Calculated results with some random noise added

{"formula": "zinc-blende BN", "case": "tin diffusing interstitially, q=+2", "xc": "approximate r2SCAN meta-GGA", "3D migration barrier [eV]": 6.87}